These calculated values have been blurred a little, so none is exact

crystal; symmetry; case; method; result
diamond cubic Si; -; first-neighbour pair formed by In occupying one Si site and P substituting for Si; approximate HSE06; E_B (neutral) 2.04 eV
monoclinic HfO2; -; 0 state of He interstitial; approximate r2SCAN; migration enthalpy (within the (1 0 0) plane) 2.23 eV
4H-SiC; P63mc; Cl substituting for C with a single Si atom replacing C as its nearest neighbour; approximate HSE06; binding energy of the -1 complex 0.27 eV
wurtzite AlN; -; first-neighbour pair formed by one C atom in place of a host N atom and the B-on-Al substitution; approximate HSE06; 0/-1 ionization level above the VBM 1.93 eV